Machine-learning estimates for possibly hypothetical materials

* Sc4SiC3 in P63/mmc, neutral Si vacancy, Si-rich: ML-r²SCAN defect formation energy 1.09 eV
* ScHf6N9 in C2/m, neutral N vacancy, N-rich: ML-r²SCAN defect formation energy 3.26 eV
* K2(N3)Br in #127, neutral V(N) defect, μ_N at the N-rich limit: ML-r²SCAN defect formation energy 1.88 eV
* Ni3Ir2 in #2, neutral V(Ir) defect, μ_Ir at the Ir-rich limit: ML-r²SCAN defect formation energy 1.54 eV
* ZrO2 (zirconium dioxide) in #141, neutral V(Zr) defect, μ_Zr at the Zr-rich limit: ML-r²SCAN defect formation energy 16.14 eV
* AcMgIn2 in P4/mbm, neutral Ac vacancy, Ac-rich: ML-r²SCAN defect formation energy 2.74 eV
* Li3Ca2PN4 in #11, neutral V(N) defect, μ_N at the N-rich limit: ML-r²SCAN defect formation energy 3.55 eV
* InGaO3 in P63/mmc, neutral Ga vacancy, Ga-rich: ML-r²SCAN defect formation energy 9.81 eV